These calculated values have been blurred a little, so none is exact

formula; symmetry; system; theory; remark; result
LaAlO3; R-3c; interstitial Co atom with charge +1, rhombohedral; approximate r2SCAN; "At the highest saddle the closed shell isn't the lowest electronic state; If the spin changes on the way, to 2 unpaired electrons, the barrier in r2SCAN could be as low as 1.99 eV; If the spin changes on the way, to 2 unpaired electrons, the barrier in HSE06 could be as low as 1.74 eV"; migration energy (along [1 2 -1]) 2.84 eV
monoclinic HfO2; P21/c; substitutional Ba on the Hf sublattice paired with a H interstitial; approximate HSE06; the host may rearrange around Ba_Hf(0); neutral binding energy 4.29 eV
wurtzite GaN; -; complex of Fe at a Ga site and a Mg_Ga substitution; approximate HSE06; -; binding energy (attraction positive) for Fe_Ga(0) + Mg_Ga(-1) → Fe_Ga–Mg_Ga(-1) 0.24 eV
zinc-blende ZnSe; -; indium atom occupying a zinc site next to lithium in place of one zinc atom; approximate HSE06; -; Fermi-level-dependent binding energy at mid-gap 0.75 eV
cubic Sc2O3; -; Si on the Sc site beside Mg in place of one Sc atom; approximate HSE06; the host may rearrange around Mg_Sc(+1); binding energy associated with Mg_Sc(+1) + Si_Sc(+1) → Mg_Sc–Si_Sc(+2) 0.67 eV
4H-SiC; -; complex of one C atom in place of a host Si atom and the H interstitial at nearest-neighbour separation; approximate HSE06; -; ε(+1/0) − E_V 1.22 eV
HfSiO4; I41/amd; Si_Hf-Ti_Hf complex; approximate HSE06; -; (-1/-2) level measured from the valence band maximum 5.39 eV
BAs; -; Ti substituting B and migrating via a B vacancy, q = -2, zinc-blende; approximate r2SCAN; In r2SCAN, at the lowest form, the triplet lies only +0.22 eV from the closed shell before it relaxes, and it has a path only in the smaller cell; long-range migration barrier (in all three dimensions) 3.99 eV